Values estimated by a neural network for known or invented materials

When TiSnSeS₃ (#31) (300 K) is calculated with ML-r2SCAN+rVV10, the lattice thermal diffusivity is 1.95 mm²/s. We ran ML-DFT (r2SCAN) on YTlCF₂ (#156) (300 K) and found that its lattice thermal diffusivity is 0.98 mm²/s. We ran ML-DFT (r2SCAN) on Pm₃MgHg₂N₅ (#12) (300 K) and found that its lattice thermal diffusivity is 2.00 mm²/s. When Na₂PdO₃ (#70) (300 K) is calculated with ML-DFT (r2SCAN), the lattice thermal diffusivity is 4.2 mm²/s. When FeOH (P21/c) (at 300 K) is calculated with ML-r2SCAN+rVV10, the lattice thermal diffusivity is 4.3 mm²/s. We ran ML-DFT (r2SCAN) on Li2Mo2O7 (C2/c) (at 300 K) and found that its lattice thermal diffusivity is 0.90 mm²/s. We ran ML-r2SCAN+rVV10 on Cs2YBiPt2 (Pccm) (at 300 K) and found that its lattice thermal diffusivity is 0.55 mm²/s. When C₄H₄O₅N (#2) (300 K) is calculated with ML-DFT (r2SCAN), the lattice thermal diffusivity is 1.10 mm²/s. We ran ML-r2SCAN+U on Zn2Fe3CrO8 (R-3m) (at 300 K) and found that its lattice thermal diffusivity is 7.4 mm²/s. When Sr₂NiPtO₆ (#146) (300 K) is calculated with ML-r2SCAN+U, the lattice thermal diffusivity is 0.69 mm²/s. We ran ML-r2SCAN+rVV10 on TiSnO₃ (#11) (300 K) and found that its lattice thermal diffusivity is 1.48 mm²/s. When gallium niobate (GaNbO₄) (#109) (300 K) is calculated with ML-DFT (r2SCAN), the lattice thermal diffusivity is 1.63 mm²/s. We ran ML-r2SCAN+U on Cr2IO6 (P42/mnm) (at 300 K) and found that its lattice thermal diffusivity is 9.8 mm²/s. We ran ML-DFT (r2SCAN) on CuBe₂BS₄ (#26) (300 K) and found that its lattice thermal diffusivity is 7.6 mm²/s. We ran ML-DFT (r2SCAN) on SrTi₂O₅ (#64) (300 K) and found that its lattice thermal diffusivity is 0.94 mm²/s. We ran ML-DFT (r2SCAN) on NiAlCr4S8 (F-43m) (at 300 K) and found that its lattice thermal diffusivity is 7.3 mm²/s. We ran ML-DFT (r2SCAN) on Tb3MoSe6(BSe3) (P1) (at 300 K) and found that its lattice thermal diffusivity is 0.59 mm²/s. We ran ML-r2SCAN+rVV10 on Na₃Sb₃PdS₈ (#143) (300 K) and found that its lattice thermal diffusivity is 0.45 mm²/s. We ran ML-DFT (r2SCAN) on SrCaAg2P2 (P-3m1) (at 300 K) and found that its lattice thermal diffusivity is 1.46 mm²/s. We ran ML-DFT (r2SCAN) on Cs₄Rb₂Y₂TlF₁₅ (#160) (300 K) and found that its lattice thermal diffusivity is 0.308 mm²/s. When Ba4Pd3O10 (Cmce) (at 300 K) is calculated with ML-r2SCAN+U, the lattice thermal diffusivity is 0.87 mm²/s. We ran ML-DFT (r2SCAN) on Ru-1212 (Sr₂GdCu₂RuO₈) (#127) (300 K) and found that its lattice thermal diffusivity is 1.19 mm²/s. When Mg₂TiPoO₇ (#8) (300 K) is calculated with ML-DFT (r2SCAN), the lattice thermal diffusivity is 1.93 mm²/s. We ran ML-DFT (r2SCAN) on Cs₆CdF₈ (#148) (300 K) and found that its lattice thermal diffusivity is 0.45 mm²/s. We ran ML-r2SCAN+rVV10 on Ba₄Na₄GaP₅ (#11) (300 K) and found that its lattice thermal diffusivity is 0.86 mm²/s. When Ni4V2O9 (P-3c1) (at 300 K) is calculated with ML-r2SCAN+U, the lattice thermal diffusivity is 1.99 mm²/s. When Ca₂Be₄Zn₄WO₁₃ (#7) (300 K) is calculated with ML-DFT (r2SCAN), the lattice thermal diffusivity is 1.55 mm²/s. When Cs₂MnSiO₄ (#36) (300 K) is calculated with ML-r2SCAN+U, the lattice thermal diffusivity is 0.62 mm²/s. We ran ML-r2SCAN+rVV10 on ScSbTe2Se (P212121) (at 300 K) and found that its lattice thermal diffusivity is 0.80 mm²/s. We ran ML-r2SCAN+U on Y₂NiRuSe₆ (#14) (300 K) and found that its lattice thermal diffusivity is 1.09 mm²/s. When arsenopyrite-type RuSbS (300 K) is calculated with ML-DFT (r2SCAN), the lattice thermal diffusivity is 10.7 mm²/s. When BiMnMoO₆ (#9) (300 K) is calculated with ML-r2SCAN+U, the lattice thermal diffusivity is 0.71 mm²/s.